# Estimates from a network trained on simulations for materials that may not exist (not calculations)

1. a-SiO2/(Sc,Ge)Ox/a-HfO2 (Sc:Ge = 75:25 in the interlayer): ML-r²SCAN (remark: a learned potential made the glass; this method failed a lab check; the HfO2 is largely crystalline) ΔVth -0.119 V
2. Cu9Ga2InDy9Sb15 (#9): ML-r²SCAN+rVV10 hole effective mass mp* 0.49 m₀
3. Os (0001)/Sn-terminated Zr2SnC (0001) (211 MAX type) interface: ML-r²SCAN+rVV10 (remark: this method failed a lab check) work of separation 3.53 J/m^2
4. ZnNiPr (#189), neutral Pr-site vacancy, Pr-rich: ML-r²SCAN formation energy 2.75 eV
5. YWN3 (Iba2): ML-HSE06 with spin-orbit coupling where it matters, over all directions electron effective mass 0.78 m₀
6. zinc dichloride (#205): ML-PBE0 static dielectric constant 11.7
7. Bi in Ti at 800 K: ML-r²SCAN segregation free energy at grain boundaries (ΔF_seg) -0.38 eV
8. Pt9IrZr2 (#123): ML-r²SCAN ωp 3.22 eV